Surrogate-model predictions

surrogate HSE predicts that C_{O}-Sr_{Zn} in ZnO (remark: shallow levels aren't counted) has a trap level Et − Ev (4+/5+) of 0.17 eV. estimated HSE predicts that Cu_{Hf}-Zn_{Hf} in monoclinic ordered Hf0.5Zr0.5O2 [Pc] (long-range-ordered alloy) (remark: shallow levels aren't counted) has a trap level Et − Ev (+/2+) of 0.3 eV. ML-predicted HSE predicts that C_{La}-Sr_{La} in hexagonal La2O3 (remark: shallow levels aren't counted) has a trap level Et − Ev (0/+) of 0.92 eV. surrogate HSE gives Na_{Hf}-Re_{Hf} in monoclinic HfO2 [P21/c] (remark: shallow levels aren't counted) an acceptor ionization energy (-/0) of 2.66 eV. ML-HSE predicts that Fe_{Al}-Fe_{Al} in AlN (remark: shallow levels aren't counted) has an acceptor ionization energy (-/0) of 3.33 eV. estimated HSE gives K_{Al}-Li_{i} in sapphire (Al2O3) (remark: shallow levels aren't counted) a trap level Et − Ev (+/2+) of 0.39 eV. ML-estimated HSE gives Te_{C}-Si_{i} in 3C-SiC (remark: shallow levels aren't counted) a trap level Et − Ev (2+/4+) of 1.06 eV. ML-estimated HSE predicts that Mg_{Ge}-Si_{Ge} in quartz-type GeO2 (remark: shallow levels aren't counted) has a trap level Et − Ev (2-/-) of 3.02 eV. estimated HSE gives C_{O}-Sb_{Sn} in rutile SnO2 [P42/mnm] (remark: shallow levels aren't counted) a trap level Et − Ev (5+/7+) of 0.51 eV. estimated HSE gives Te_{O}-Zn_{Ga} in monoclinic Ga2O3 (remark: shallow levels aren't counted) a trap level Et − Ev (-/+) of 2.13 eV. surrogate HSE gives La_{Zr}-Cr_{i} in monoclinic ZrO2 (remark: shallow levels aren't counted) an acceptor ionization energy (-/0) of 4.13 eV. estimated HSE predicts that As_{C}-Li_{i} in cubic C [Fd-3m] (remark: shallow levels aren't counted) has a trap level Et − Ev (0/+) of 2.81 eV. surrogate HSE gives Ba on Si's site next to a vacancy of O in alpha-quartz SiO2 [P3221] (remark: shallow levels aren't counted) a trap level Et − Ev (+/2+) of 1.01 eV. ML-estimated HSE gives Sr_{Si}-Vac_{N} in β-Si3N4 [P63/m] (remark: shallow levels aren't counted) a trap level Et − Ev (2-/-) of 4.31 eV. ML-estimated HSE predicts that As on Ti's site next to Ta on Sr's site in tetragonal SrTiO3 [I4/mcm] (remark: shallow levels aren't counted) has a trap level Et − Ev (0/+) of 3.14 eV. ML-predicted HSE gives F on O's site next to Mo on La's site in rhombohedral LaAlO3 [R-3c] (remark: shallow levels aren't counted) a trap level Et − Ev (0/+) of 4.46 eV.